Rough figures, taken from calculations and perturbed at random

According to approximate HSE06, the N_i-N_i pair in monoclinic HfO2 (P21/c) has a CBM-referenced depth of ε(+2/0) of 4.04 eV.